At the ML-r²SCAN level, francium sodium aluminum hydride (Fr₂NaAlH₆) (Fm3̄m) shows an electron effective mass m* of 0.3 m_e.
At the ML-r²SCAN level, TiGeF₆ (P3m1) shows an electron effective mass m* of 18 m_e.
According to ML-r²SCAN, lithium silver aluminum sulfide (Li₃Ag₂Al₅S₁₀) (Pmm2) has an electron effective mass m* of 0.4 m_e.
At the ML-r²SCAN level, strontium silver scandium fluoride (Sr₇Ag₂Sc₆F₃₄) (C2/m) shows an electron effective mass m* of 5 m_e.
According to ML-r²SCAN, Rb6BeH8 (Fm-3m) has an electron effective mass m* of 0.6 m_e.
According to ML-r²SCAN, lanthanum silver selenide (LaAgSe₂) (P2₁/c) has an electron effective mass m* of 0.4 m_e.
According to ML-r²SCAN, potassium silver oxide (KAg₃O₂) (P1̄) has an electron effective mass m* of 1.1 m_e.
According to ML-r2SCAN+rVV10, TlCaCl₃ (thallium calcium chloride) (Pnma) has an electron effective mass m* of 0.8 m_e.
At the ML-r2SCAN+rVV10 level, Si₁₈H₁₀Cd₂N₄O₁₂ (C2/m) shows an electron effective mass m* of 1.9 m_e.
According to ML-r²SCAN, bismuth osmium oxide (BiOsO₄) (C2/c) has an electron effective mass m* of 1.3 m_e.
At the ML-r2SCAN+rVV10 level, GaTeBr (Pnnm) shows an electron effective mass m* of 0.5 m_e.
At the ML-r2SCAN+U+rVV10 level, CsK₄NaCr₂Cl₁₂ (P1̄) shows an electron effective mass m* of 9 m_e.